Estimates for ideal, clean interfaces

hexagonal Si3N4(11-20) with a PtSn2(111) overlayer was studied in ML-estimated r2SCAN+rVV10 (remark: this method failed a lab check: work of separation), where its work of separation equals 1.57 J/m². MgTe2(110) with a Tc(0001) overlayer was studied in ML-estimated r2SCAN+rVV10 (remark: this method failed a lab check: work of separation), where its work of separation equals 2.07 J/m². Within ML-estimated r2SCAN+rVV10, R-3m NaInS2(10-11) on R-3c ZnCO3(10-14) is found to have a work of separation of 0.39 J/m². Within ML-estimated r2SCAN+rVV10, RbHoO2(10-11) with a Ca3VN3(001) overlayer is found to have a work of separation of 1.1 J/m². Within ML-estimated r2SCAN+rVV10, SnSe2(0001) with a LiNbO3(11-20) overlayer is found to have a work of separation of 0.23 J/m². Within ML-estimated r2SCAN+rVV10, MgB9N(10-11) with a LuTaO4(010) overlayer is found to have a work of separation of 1.24 J/m². Within ML-estimated r2SCAN+rVV10, CuAlTe2(110) with a wurtzite CuI(11-20) overlayer is found to have a work of separation of 0.19 J/m². Within ML-estimated r2SCAN+rVV10, Rh(001) on top of CaMoO4(112) (remark: this method failed a lab check: a work of adhesion's change between two substrates) is found to have a work of separation of 1.08 J/m². P4/mmm MnPt(101) on P-6m2 ZrTe(10-10) was studied in ML-estimated r2SCAN+rVV10, where its work of separation equals 1.32 J/m². Within ML-estimated r2SCAN+rVV10, Pnnm PtGe2(010) on P-3m1 CaMg2As2(10-11) (remark: this method failed a lab check: work of separation) is found to have a work of separation of 0.91 J/m². RuAl(110) on top of TaC(001) was studied in ML-estimated r2SCAN+rVV10 (remark: this method has passed no lab check, and failed one on pairs that react), where its work of separation equals 3.1 J/m². Ho(10-10) with a TiAl(101) overlayer was studied in ML-estimated r2SCAN+rVV10, where its work of separation equals 2.82 J/m².